# Values estimated by a neural network for materials that may not exist (not first-principles results)

Within ML-r2SCAN meta-GGA, a (010)-oriented triclinic Bi4MgO8 surface (P-1, No. 2) is found to have a specific surface energy of 0.4 J/m².
Within ML-r2SCAN+rVV10, the Bi2Te3 monolayer/Au(100) interface is found to have an ideal work of separation (unrelaxed) of 0.9 J/m².
Ti–Si–La–O glass (17.5 at.% Ti, 11.3 at.% Si, 5.5 at.% La and 65.8 at.% O) was studied in an ML model of a learned potential, where its mass density equals 4.0 g/cm³.
tetragonal Li2BeSi3 (I-42d, No. 122) was studied in ML-r2SCAN meta-GGA, where its ε_s equals 20.
Within ML-r2SCAN+rVV10, an Im-3m Na(110)/I4/mmm Ca4P2O(001) junction (remark: this method failed a lab check) is found to have a work of separation of 0.5 J/m².
Within ML-r2SCAN+rVV10, Zr3Ti2Co2WS12 (Cm) is found to have a bulk modulus of 67 GPa.
Within ML-HSE06 hybrid DFT, tetragonal CuPdTe2 (P4/mmm, No. 123) is found to have an estimated energy gap of 0.0 eV.
cubic NiAlSn (F-43m, No. 216) was studied in ML-r2SCAN meta-GGA, where its bulk modulus equals 117 GPa.
Within ML-r2SCAN meta-GGA, rhombohedral Nb2MnRh3 (R-3m, No. 166) is found to have an enthalpy of formation of -0.4 eV atom⁻¹.
the F-43m CdTe(100)/Fd-3m Ge(111) heterointerface was studied in ML-r2SCAN+rVV10 with HSE06 band edges, where its valence band step from Ge to CdTe equals -0.9 eV.
Within ML-r2SCAN meta-GGA, a single ruthenium impurity atom in A15 wolfram is found to have a solution energy E_sol (elemental solute reference) of 0.1 eV.
rhombohedral Sc5V7Cu2Rh21 (R-3m, No. 166) was studied in ML-r2SCAN meta-GGA, where its direction-averaged coefficient of linear thermal expansion (CLTE) at room temperature equals 9 ppm/°C.